Surrogate-model predictions (not simulated directly):

Al4C3 (space group R-3m), Mg on Al's site
functional: ML-r2SCAN with HSE06 band edges
remark: further charges may be stable
E(0/-) - E_VBM: 0.1 eV

silicon disulfide (space group P2_1/c, No. 14), V_S
functional: ML-r2SCAN+rVV10 with HSE06 band edges
remark: further charges may be stable
E(0/-) - E_VBM: 3.5 eV

CdGeAsP (space group Cc), Al on Ge's site
functional: ML-HSE
remark: further charges may be stable
E(0/-) - E_VBM: 0.0 eV

copper cadmium germanium selenide (space group I-42m, No. 121), N_Se
functional: ML-DD-RSH-CAM
remark: further charges may be stable
E(0/-) - E_VBM: 0.6 eV